ML estimates for possibly hypothetical materials (not first-principles results).

Calculations on the interface between ZrNi₃ and ZnO(0001) with ML-r2SCAN yield an interfacial energy γ of -1.3 J/m2.
With ML-r2SCAN, quasi-harmonic to first order, we obtain for Al2 Cu6 Zr3 in Im3̄m an α_V/3 at 300 K (r2SCAN) of 11 10⁻⁶/K.
With ML-r2SCAN, we obtain for the (0001) face of YbCN₃H₃ in P6₃/m a work function φ of 2.6 eV.
With ML-r2SCAN with HSE06 band edges, we obtain for the point defect Nb(W) in Co1 O7 Se1 W1 in Pmmn (remark: further charges may be stable) a (+/0) defect level above the top of the valence band of 1.1 eV.
With ML-PBEsol, we obtain for the (0 0 1) face of Pt5 Si1 Zn1 in P4/mmm a surface formation energy of 1.9 J/m2.
With ML-r2SCAN, we obtain for Al2 Co1 O5 in P2₁ an effective mass (holes) of 4 m_e.
Calculations on NaGe2MoRhO8 in P2/c with ML-HSE06 yield an ion-clamped dielectric constant of 4.5.
Calculations on the interface between Hf₅Si₃ and Si(100), with segregated Ba with ML-r2SCAN with HSE06 band edges (remark: this method failed a lab check) yield an n-type barrier height of 0.2 eV.
Calculations on amorphous silicon germanium oxide (Ge/(Si+Ge) = 0.12) with ML-r2SCAN with HSE06's shift (remark: a learned potential made the glass; this method failed a lab check) yield an estimated band gap energy by the Tauc method of 6.5 eV.
Calculations on the point defect Oᵢ in neodymium oxybromide (NdOBr) in P4/nmm with ML-HSE06 (remark: further charges may be stable; 4f levels left out) yield a (0/-) defect level above the top of the valence band of 3.0 eV.
With ML-r2SCAN+rVV10, we obtain for Cl1 F1 H2 Rb4 in P2/m (remark: without LO-TO splitting) a maximum zone-center phonon frequency (no LO-TO splitting) of 719 cm^-1.
Calculations on the point defect Yb(Mg) in wurtzite-stannite Cu₂MgSiSe₄ with ML-r2SCAN with HSE06 band edges (remark: further charges may be stable) yield a (+/0) defect level above the top of the valence band of 0.3 eV.